Output of a DFT surrogate for real and hypothetical materials (not calculations):

compound & space group & case & method & result \\
\hline
monoclinic Al1 Fe1 Ge3 Ni3 & Pm & - & ML-DFT (PBEsol) & size of the spin polarisation at Fermi level 0.5 % \\
triclinic C12H16O7 & P-1 & - & ML-hybrid DFT (HSE06) & refractive index 1.564 \\
orthorhombic K4 S8 Sr1 V2 & Pna2_1 & - & ML-r2SCAN+rVV10 & predicted least direct gap slope with log volume 0.59 eV \\
monoclinic Bi4 Cr2 Tl1 & P2/m & - & ML-DFT (r2SCAN) & largest atomic moment 3.47 μB \\
triclinic In7 P9 S3 Te7 & P-1 & - & ML-r2SCAN+rVV10 & vibrational free energy (1000 K) -416 meV/atom \\
tetragonal Fe1 Ga4 W3 & P4/mmm & - & ML-DFT (r2SCAN) & formation energy with spin-orbit coupling 0.16 eV/atom \\
hexagonal Al1 Ca3 K3 Sb4 & P6_3mc & for T = 300 K & ML-r2SCAN+rVV10 & lattice thermal conductivity in 100 nm grains 0.71 W/(m K) \\
tetragonal Mo1 N8 W1 Zn6 & I-42m & - & ML-r2SCAN+SOC & conduction spin splitting 0.1 meV \\
MgCo2S4 & Fd-3m & - & ML-DFT (r2SCAN) & mean phonon frequency 279 cm-1 \\
Ti4InSi & P4/mcc & - & ML-DFT (r2SCAN) & mean interband ε2 from 800 to 2500 nm 34.6 \\
LaWSbO6 & Pna21 & neutral W vacancy, W-rich & ML-r2SCAN+rVV10 & change of net moment 0.07 μB \\
trigonal Cu2 Ge2 Pr1 Sr1 & P-3m1 & - & ML-DFT (r2SCAN) & interband ε2 (0.75 eV) 27.8 \\